Please note that all values here are machine-learned estimates of the indicated method's results, not actual calculations or measurements. Some random noise has been added.

In this work, the stepwise interstitial binding energy for a complex of one vacancy and three Al on adjoining lattice sites in Si (silicon) with the N interstitial attached (remark: all defects neutral) at the surrogate HSE06 hybrid DFT level is about 5.3 eV.
The pairing energy (neutral defects, positive means attraction) obtained with surrogate HSE06 hybrid DFT for the Li-As pair (Li_Ge–As_Ge) in Ge (germanium) is 1.39 eV.
Entry for Be on Ge's site next to interstitial Pt in diamond-cubic Ge (Fd-3m): surrogate HSE06 hybrid DFT pairing energy for neutral pair from neutral constituents (> 0 is attractive) = 1.80 eV.
We consider a Hf_i-Hf_i pair in Ge, for which the surrogate HSE06 hybrid DFT complex binding energy (neutral defects, energy released on pairing) is 1.68 eV.
Method: surrogate HSE06 hybrid DFT; property: binding energy Eb for neutral pair from neutral constituents (positive = bound); structure: Cr on Si's site next to Ta on Si's site in diamond cubic Si (Fd-3m); value: 2.8 eV.
Evaluating the association energy (neutral defects, energy cost of separating the pair) for the H–Nb complex (Hᵢ–Nb_Si) in zinc-blende SiGe (an ordered alloy) with surrogate HSE06 hybrid DFT gives about 1.91 eV.
Applied to zinc in an interstitial position complexed with tantalum in an interstitial position in zinc-blende Si$_{0.5}$Ge$_{0.5}$ (atomically ordered alloy), surrogate HSE06 hybrid DFT gives the complex binding energy (isolated defects minus complex) for neutral pair from neutral constituents as about 0.79 eV.
The stepwise interstitial binding energy that surrogate HSE06 hybrid DFT assigns to the Cu interstitial trapped by a single Sn2V defect in Si-I (remark: all defects neutral) is 2.6 eV.
Surrogate HSE06 hybrid DFT binding energy (positive if they attract) (between neutral defects) for the Ca–Cr complex (Ca_Ge–Cr_i) in diamond-cubic Ge (Fd-3m, No. 227): 2.0 eV.
The surrogate HSE06 hybrid DFT number for the binding energy of the complex for neutral defects (positive if bound) of the (W_Ge + Ruᵢ) complex in α-Ge is 2.06 eV.
For S on Ge's site next to interstitial F in diamond-cubic Ge (Fd-3m), the Eb (positive means attraction) for neutral defects at the surrogate HSE06 hybrid DFT level of theory is 1.5 eV.
Our surrogate HSE06 hybrid DFT estimate of the pair binding energy (neutral pair from neutral constituents, positive means attraction) for Be on Si's site next to Ti on Si's site in diamond cubic Si (Fd-3m) is 1.4 eV.
Surrogate HSE06 hybrid DFT binding energy for neutral defects (isolated defects minus complex) for interstitial N next to interstitial Pd in diamond-cubic Ge (Fd-3m): about 1.1 eV.
As for the B_i–S_Si pair in zinc-blende SiGe (No. 216, modeled as an ordered alloy), the E_bind for neutral defects (isolated defects minus complex) with surrogate HSE06 hybrid DFT comes out at about 2.7 eV.
Our surrogate HSE06 hybrid DFT estimate of the binding energy (neutral defects, isolated defects minus complex) for a Pd interstitial defect adjacent to a Sc interstitial defect in zinc blende Si0.5Ge0.5 (F-43m, atomically ordered alloy) is 1.55 eV.
In the surrogate HSE06 hybrid DFT description of interstitial W attached to the As3V complex in α-Ge (remark: all defects neutral), the incremental interstitial binding energy is 2.86 eV.
If you need the binding energy (positive if they attract) (between neutral defects) for Mg on Si's site next to interstitial F in diamond cubic Si (Fd-3m), surrogate HSE06 hybrid DFT gives 1.9 eV.
